Values estimated by a neural network for materials that may not exist (not first-principles results).

formula  space group  method  estimated band gap [eV]
SnNi5Ce  P63/mmc  ML-r2SCAN  0.00